# Estimates from a network trained on simulations (not first-principles results)

ML-r2SCAN meta-GGA run on monoclinic Ca2ZrSnB2O9 (P21/m, no. 11) finished: density = 4.52 g/cm³
ML-r2SCAN meta-GGA run on Ba8Pa7TaO28 (P-31m) finished: density = 7.69 g/cm³
ML-r2SCAN meta-GGA run on monoclinic TiNb5C5 (C2/m, no. 12) finished: density = 7.25 g/cm³
ML-DFT (PBEsol) run on AlSi2 (I4/mmm) finished: density = 2.45 g/cm³
ML-r2SCAN meta-GGA run on Ag2InHoO4 (Cc) finished: density = 7.61 g/cm³
ML-r2SCAN+rVV10 run on Al9InRh2O18 (P21/c) finished: density = 4.77 g/cm³
ML-r2SCAN+rVV10 run on hexagonal W2MoSe6 (P-6m2, no. 187) finished: density = 8.23 g/cm³
ML-r2SCAN meta-GGA run on rhombohedral Rb2Ti(OH)6 (R-3, no. 148) finished: density = 3.20 g/cm³
ML-r2SCAN meta-GGA run on tetragonal Hf2Co2GaP (I-42d, no. 122) finished: density = 10.6 g/cm³
ML-r2SCAN meta-GGA run on tetragonal BaMgLa2O2F6 (P4mm, no. 99) finished: density = 5.60 g/cm³
ML-r2SCAN meta-GGA run on tetragonal Pt5HfTi4O15 (P4/mmm, no. 123) finished: density = 9.05 g/cm³
ML-r2SCAN meta-GGA run on orthorhombic Ca3MnP6Pd23 (Amm2, no. 38) finished: density = 8.93 g/cm³